Machine-learning estimates, not calculations

## SnO, Ge interstitial, q = 0, tetragonal
ML-estimated r2SCAN results
migration barrier: 0.84 eV

## TiO2 in I41/amd, F interstitial carrying total charge -1, anatase
surrogate r2SCAN results
migration barrier: 0.58 eV

## HfZrO4 in Pc, nearest-neighbour configuration of the As-on-O substitution and substitutional Y on the Zr site, an ordered alloy
ML-HSE06 results
association energy for As_O(+1) + Y_Zr(-1) → As_O–Y_Zr(0): 0.34 eV

## α-quartz SiO2, Nb interstitial with charge 0
ML-predicted r2SCAN results
migration barrier: 0.95 eV